Wherever a method is named below, the value is a machine-learned estimate of what it would give, not a calculation or measurement. Some random noise has been added.

In the case of a vacancy whose nearest neighbours include two P and one Al in silicon, the total association energy (energy released when the vacancy and all dopants come together, all species neutral) from ML-estimated HSE06 is 4.9 eV.
For reference, the ML-estimated HSE06 interstitial trapping energy for the Zn interstitial held at a monovacancy with three N substituted in its first shell in germanium (remark: all defects neutral) is 3.27 eV.
Next is the Br_Si substitutional defect immediately neighbouring In on the Si sublattice in SiGe, where ML-estimated HSE06 puts the binding energy (energy released when two neutral defects form a neutral pair) at 1.19 eV.
The short answer is that the ML-estimated HSE06 neutral-pair binding energy for Cr on the Ge sublattice and one Co atom in an interstitial position side by side in SiGe is 1.8 eV.
Q: What is the ML-estimated HSE06 pairing energy (isolated neutral defects minus neutral pair, positive if bound) for substitutional vanadium on the Ge site with substitutional N on the Ge site as its nearest neighbour in SiGe (F-43m)? A: 1.2 eV.
Question: For a single Na atom replacing Si in the first coordination shell of substitutional Cr in Si (remark: all defects neutral), what is the defect-pair binding energy in ML-estimated HSE06? Answer: 1.22 eV.
Our ML-estimated HSE06 estimate of the binding energy (separated minus paired, all defects neutral) for one Sc atom in place of a host Si atom immediately neighbouring Te on a host lattice site in silicon is about 2.4 eV.
[ML-estimated HSE06] The neutral-state binding energy for SiGe, ordered as zinc blende (the real alloy is random) containing substitutional La on the Si site and interstitial Na as nearest neighbours is 1.6 eV.
We consider a dopant-vacancy complex of composition PMg2V in silicon (remark: all defects neutral), for which the ML-estimated HSE06 cumulative binding energy is 5.44 eV.
